SmNi2Sb2 (space group I4/mmm), (103) surface; ML-RPBE; ΔE_O (RPBE): -0.2 eV
NbTaSi (space group Fddd), (011) surface; ML-DFT (r2SCAN); DFT-r2SCAN OH adsorption energy: -1.9 eV
FeTi (space group P6_3/mmc), (10-10) surface plane; an ML model of the study of adsorption in HSE06 (starting from r2SCAN's structures); H adsorption energy (HSE06): -1.1 eV
Y3Pd3Cu (space group Cmcm), (010) surface; ML-BEEF-vdW, on RPBE's structures; BEEF-vdW oxygen adsorption energy E_ads: -2.3 eV
zinc-blende PSc, (100) surface plane; an ML model of the study of adsorption in HSE06+D4 (starting from r2SCAN's structures); energy of adsorption of OH from the D4-corrected HSE06 hybrid functional: -0.6 eV
Ba2Pd3AgTl2In2 (space group Pm), (11-2) surface; an ML model of the study of adsorption in HSE06 (starting from r2SCAN's structures); HSE06 adsorption energy of H2O: -0.6 eV
Ca2Zn5O7 (space group I4/mmm), (101) surface; an ML model of the study of adsorption in HSE06 (starting from r2SCAN's structures); O adsorption energy (HSE06): 2.9 eV
C4Ge3Zr2 (space group P6_3/mmc), (11-21) surface plane; ML-DFT (r2SCAN); E_ads(O) from r2SCAN: -1.1 eV
Ac2Hg5 (space group Cmcm), (110) surface plane; ML-RPBE; ΔE_C (RPBE): 3.5 eV
Au3Ga3Nb2Sn3Ta2Ti2 (space group P1), (1-11) surface plane; ML-RPBE; RPBE adsorption energy of COOH: -1.6 eV
Al2HfNiO6 (space group P2_1/c), (112) surface plane; ML-RPBE; ΔE_H (RPBE): -0.4 eV
Lu5CN4 (space group R-3m), (0001) surface; an ML model of the study of adsorption in HSE06 (starting from r2SCAN's structures); HSE06 adsorption energy of OH: -1.5 eV